Surrogate-model predictions

| compound | space group | system | theory | remark | result |
|---|---|---|---|---|---|
| diamond cubic Si | Fd-3m | Pd on Si's site next to interstitial O | surrogate HSE06 | - | binding energy of the complex (Pd$_{\mathrm{Si}}$[−1] + O$_{\mathrm{i}}$[0] → (Pd$_{\mathrm{Si}}$-O$_{\mathrm{i}}$)[−1], energy cost of separating the pair) 0.48 eV |
| HfO2 | Pca21 | Al on Hf's site next to Sr on Hf's site | surrogate HSE06 | - | binding energy of the complex (Al$_{\mathrm{Hf}}$[0] + Sr$_{\mathrm{Hf}}$[0] → (Al$_{\mathrm{Hf}}$-Sr$_{\mathrm{Hf}}$)[0], energy cost of separating the pair) 1.45 eV |
| HZO | Pc | Li-Be pair (Li$_{\mathrm{Zr}}$–Be$_{\mathrm{i}}$), an ordered alloy | estimated HSE06 | shallow levels aren't counted | double donor level (+2/+1) above E$_v$ 0.62 eV |
| carbon | Fd$\bar{3}$m | migration of the Zn interstitial, diamond-cubic, q=0 | ML-estimated r2SCAN | - | migration barrier 2.17 eV |
| silicon carbide | F$\bar{4}$3m | migration of the Hf interstitial, 3C, q=+2 | ML-estimated r2SCAN | - | migration barrier 1.91 eV |
| ZrO2 | P21/c | W migration by the interstitial mechanism, monoclinic, charge +4 | ML-r2SCAN | - | migration barrier 2.48 eV |
| alpha-quartz silica | P3$_2$21 | Mg-Cu pair (Mg$_{\mathrm{Si}}$–Cu$_{\mathrm{i}}$) | ML-HSE06 | - | binding energy of the complex (E$_F$ at the CBM, energy cost of separating the pair) -0.39 eV |
| wurtzite GaN | P63mc | Ba on Ga's site next to Y on Ga's site | estimated HSE06 | shallow levels aren't counted | donor level (+1/0) above E$_v$ 0.64 eV |
| 2H-aluminum nitride | - | Br-C pair (Br$_{\mathrm{N}}$–C$_{\mathrm{i}}$) | ML-HSE06 | - | binding energy of the complex (E$_F$ at the CBM, energy cost of separating the pair) 1.22 eV |
| indium phosphide | F$\bar{4}$3m | migration of the N interstitial, zinc-blende, q=-1 | surrogate HSE06 | - | migration barrier 1.67 eV |
| alpha-alumina | - | F-Fe pair (F$_{\mathrm{O}}$–Fe$_{\mathrm{Al}}$) | surrogate HSE06 | - | binding energy of the complex (F$_{\mathrm{O}}$[+1] + Fe$_{\mathrm{Al}}$[+1] → (F$_{\mathrm{O}}$-Fe$_{\mathrm{Al}}$)[+2], energy cost of separating the pair) -0.34 eV |
| rutile tin dioxide | - | Ca-Si pair (Ca$_{\mathrm{Sn}}$–Si$_{\mathrm{Sn}}$) | ML-predicted HSE06 | - | binding energy of the complex (E$_F$ at midgap, energy cost of separating the pair) 0.63 eV |